Machine-learning estimates for known or invented materials (not calculations)

CaP$_{2}$O$_{6}$ (calcium metaphosphate) [Cc], N$_{O}$ center, in the growth regime where the defect forms most readily | ML-r²SCAN with HSE06 band edges (remark: further charges may be stable) | formation energy with Fermi level at valence band top (charge -1) 4.93 eV
LaOF (lanthanum oxyfluoride) [R3], F$_{i}$ center, in the growth regime where the defect forms most readily | ML-r²SCAN with HSE06 band edges (remark: further charges may be stable) | formation energy with Fermi level at valence band top (charge -1) 2.91 eV
Li$_{2}$MgSnTe$_{4}$ [I$\bar{4}$2m], F$_{Te}$ center, in the growth regime where the defect forms most readily | ML-r²SCAN+rVV10 with HSE06 band edges (remark: further charges may be stable) | formation energy with Fermi level at valence band top (charge -1) 3.01 eV
BaLa2PdS5 [P4/mbm], F on S's site, in the growth that favours it most | ML-r²SCAN with HSE06 band edges (remark: further charges may be stable) | formation energy with Fermi level at valence band top (charge -1) 3.50 eV
CsOLi [Pnma], V$_{Li}$ center, in the growth regime where the defect forms most readily | ML-r²SCAN with HSE06 band edges (remark: further charges may be stable) | formation energy with Fermi level at valence band top (charge -1) 2.67 eV
SrAl2S4 [Fddd], Cl on S's site, in the growth that favours it most | ML-r²SCAN with HSE06 band edges (remark: further charges may be stable) | formation energy with Fermi level at valence band top (charge -1) 5.60 eV
Mg$_{2}$SnTiP$_{4}$ [I$\bar{4}$], H$_{i}$ center, in the growth regime where the defect forms most readily | ML-r²SCAN with HSE06 band edges (remark: further charges may be stable) | formation energy with Fermi level at valence band top (charge -1) 3.25 eV
CoAs2 [P21/c], C on As's site, in the growth that favours it most | ML-r²SCAN with HSE06 band edges (remark: further charges may be stable) | formation energy with Fermi level at valence band top (charge -1) 3.78 eV
LiSrPdF$_{6}$ [C2], V$_{F}$ center, in the growth regime where the defect forms most readily | ML-r²SCAN with HSE06 band edges (remark: further charges may be stable) | formation energy with Fermi level at valence band top (charge -1) 4.45 eV
Li$_{2}$CdSnTe$_{4}$ [I$\bar{4}$2m], Sb$_{Sn}$ center, in the growth regime where the defect forms most readily | ML-r²SCAN+rVV10 with HSE06 band edges (remark: further charges may be stable) | formation energy with Fermi level at valence band top (charge -1) 2.07 eV
Bi$_{2}$BaZrO$_{6}$ [Cc], Li$_{Ba}$ center, in the growth regime where the defect forms most readily | ML-r²SCAN with HSE06 band edges (remark: further charges may be stable) | formation energy with Fermi level at valence band top (charge -1) 2.24 eV
Mg$_{3}$BeTe$_{4}$ [I$\bar{4}$2m], V$_{Be}$ center, in the growth regime where the defect forms most readily | ML-r²SCAN+rVV10 with HSE06 band edges (remark: further charges may be stable) | formation energy with Fermi level at valence band top (charge -1) 2.58 eV